Neural-network predictions for known or invented materials (not first-principles results)

SrCrO4 (I41/amd), (001) surface, from the bulk band edges by ML-HSE -> E$_{vac}$ − E$_{VBM}$ 8.36 eV
ordered Ga$_{1.5}$Al$_{1.5}$O$_4$ (P$\bar{1}$, No. 2) by ML-HSE -> estimated E$_{gap}$ 4.44 eV
Tb$_2$Nb$_2$Al (Immm, No. 71) by ML-r²SCAN -> shear modulus μ 34.6 GPa
RbPrMnTe3 (Cmcm) by ML-HSE (remark: 4f levels left out) -> estimated E$_{gap}$ 2.20 eV